Estimates for ideal, clean interfaces

Compound & Theory & Remark & Work of separation [J/m²] \\
\hline
Fm-3m Rh(100) on R-3m KTbS2(0001) & ML-r2SCAN+rVV10 & this method failed a lab check: work of separation & 0.52 \\
YB$_2$(10$\bar{1}$1) with a Pb(111) overlayer & ML-r2SCAN+rVV10 & this method has passed no lab check, and failed one on pairs that react & 1.59 \\